Predictions of a model fitted to DFT for real and hypothetical materials (not calculations).

With ML-r2SCAN meta-GGA, we obtain for Ti2Nb2Al6Co9Cu7 (I4mm) an interband ε2 (1 eV) of 32.7.
Calculations on holmium tantalate (HoTaO4) (I4_1/a) with ML-r2SCAN meta-GGA yield an electron mass (in the ab plane) of 2.19 m_e.